These calculated values have been blurred a little, so none is exact

| compound | symmetry | system | theory | remark | pair binding energy ((Ba_Hf-Nb_Hf)•• formed from Ba_Hf• + Nb_Hf•, > 0 is attractive) [eV] |
|---|---|---|---|---|---|
| monoclinic hafnium dioxide | #14 | Ba_Hf-Nb_Hf associate | approximate HSE06 | the host may rearrange around Ba_Hf–Nb_Hf(+2); a lower state of Ba_Hf–Nb_Hf(+2) may be missing; the host may rearrange around Ba_Hf(+1); a lower state of Ba_Hf(+1) may be missing | 0.44 |